Machine-learning estimates, not calculations

Crystal, Functional, Remark, Ideal work of separation (W_sep) [J/m²]
Pm-3n Nb3Te(111) on P4mm PbTiO3(100), ML-r2SCAN+rVV10, this method failed a lab check: work of separation, 2.37
Ni3Sn4(20-1) [C2/m] deposited on XeF2(101) [I4/mmm], ML-r2SCAN+rVV10, this method failed a lab check: work of separation, 2.05
Cmcm SrSn(010) on Pnma BaSi2O5(100), ML-r2SCAN+rVV10, this method failed a lab check: work of separation, 0.76
Imma BaAg2(112) on Pnma Pt2Ge3(100), ML-r2SCAN+rVV10, -, 2